Estimates for ideal, clean interfaces

tetragonal HfH2(101) on C15 LuIr2(100); ML-estimated r2SCAN+rVV10; ideal work of separation: 2.99 J m⁻²
Pm-3m TmTl(110) on C2/c ZnSiO3(100); ML-estimated r2SCAN+rVV10 (remark: this method failed a lab check: work of separation); ideal work of separation: 2.4 J m⁻²
WC-type ZrTe(10-10) on Pu2C3-type Y2C3(100); ML-estimated r2SCAN+rVV10; ideal work of separation: 1.28 J m⁻²
cubic LiBr(110) on C-type Dy2O3(110); ML-estimated r2SCAN+rVV10; ideal work of separation: 0.98 J m⁻²
cubic ZrRh3(110) on face-centered cubic Ni(110); ML-estimated r2SCAN+rVV10; ideal work of separation: 3.87 J m⁻²
Pm-3m TmIn3(100) on P63/m PrBr3(11-20); ML-estimated r2SCAN+rVV10 (remark: this method failed a lab check: work of separation); ideal work of separation: 0.57 J m⁻²
fcc Pb(111) on hexagonal BeO(10-10); ML-estimated r2SCAN+rVV10 (remark: this method failed a lab check: work of separation); ideal work of separation: 0.46 J m⁻²
tetragonal Zr2Ni(110) on trigonal SrSb2O6(11-20); ML-estimated r2SCAN+rVV10 (remark: this method failed a lab check: work of separation); ideal work of separation: 4.76 J m⁻²
Pm-3m NdHg(111) on 4H SiC(0001)B; ML-estimated r2SCAN+rVV10 (remark: this method failed a lab check: work of separation); ideal work of separation: 3.54 J m⁻²
tetragonal CoSn2(100) on rhombohedral Bi(01-12); ML-estimated r2SCAN+rVV10; ideal work of separation: 0.88 J m⁻²
I4/mmm OsAl2(001) on F-43m SiGe(110); ML-estimated r2SCAN+rVV10; ideal work of separation: 2.26 J m⁻²
Cu(111) on HfO2(210) (polar orthorhombic hafnia structure); ML-estimated r2SCAN+rVV10 (remark: this method failed a lab check: a work of adhesion's change between two substrates); ideal work of separation: 1.17 J m⁻²
α-Ta(111) on chalcopyrite MgGeP2(001); ML-estimated r2SCAN+rVV10 (remark: this method failed a lab check: work of separation); ideal work of separation: 3.88 J m⁻²
cubic ZrC(100) on cubic Laves phase HfMo2(100); ML-estimated r2SCAN+rVV10; ideal work of separation: 3.59 J m⁻²
orthorhombic Ir2Si(010) on rhombohedral Ti5Al2C3(0001); ML-estimated r2SCAN+rVV10; ideal work of separation: 5.68 J m⁻²
rhombohedral Ti5Al2C3(0001) on hexagonal ZrB2(10-11); ML-estimated r2SCAN+rVV10; ideal work of separation: 3.87 J m⁻²
L21 Co2MnAl(110) on cubic RbAu(100); ML-estimated r2SCAN+rVV10 (remark: this method failed a lab check: work of separation); ideal work of separation: 1.38 J m⁻²
NaCl-type ThSe(100) on cubic Ir(110); ML-estimated r2SCAN+rVV10; ideal work of separation: 3.85 J m⁻²
cubic YPt3(100) on L21 Co2FeAl(100); ML-estimated r2SCAN+rVV10; ideal work of separation: 5.44 J m⁻²
tetragonal Hf2Ge(101) on antifluorite Na2Te(110); ML-estimated r2SCAN+rVV10 (remark: this method failed a lab check: work of separation); ideal work of separation: 0.78 J m⁻²
P42/nmc HfO2(001) on Pa-3 FeS2(100); ML-estimated r2SCAN+rVV10; ideal work of separation: 0.44 J m⁻²
cubic AcH2(111) on rhombohedral PdCoO2(01-15); ML-estimated r2SCAN+rVV10; ideal work of separation: 3.13 J m⁻²
AgMg(110) on B-terminated VB2(0001) (aluminium diboride type); ML-estimated r2SCAN+rVV10 (remark: this method has passed no lab check, and failed one on pairs that react); ideal work of separation: 2.74 J m⁻²
cubic ErAuSn(110) on cubic Si(110); ML-estimated r2SCAN+rVV10; ideal work of separation: 2.31 J m⁻²